Predictions of a model fitted to DFT for possibly hypothetical materials.

With ML-r²SCAN+U+rVV10, we obtain for MnTl2KCl6 in P-1, triclinic an average electron effective mass of 5.2 m₀.

Calculations on PtZnBaTe3 in P63, hexagonal with ML-r²SCAN yield an average electron effective mass of 0.50 m₀.

Calculations on InMnBi2O6 in P4/n, tetragonal with ML-r²SCAN+U yield an average electron effective mass of 2.21 m₀.

Calculations on Y2MnZrO6 in P21/c with ML-r²SCAN+U yield an average electron effective mass of 2.64 m₀.

Calculations on ScAgCaSe3 in C2/m, monoclinic with ML-r²SCAN+rVV10 yield an average electron effective mass of 0.49 m₀.

Calculations on K8H8C13N2O2 in Cc, monoclinic with ML-r²SCAN yield an average electron effective mass of 3.4 m₀.

Calculations on Ra3V4Bi2O16 in Cc with ML-r²SCAN yield an average electron effective mass of 6.8 m₀.

Calculations on WO9Se3 in Cc, monoclinic with ML-r²SCAN+rVV10 yield an average electron effective mass of 2.52 m₀.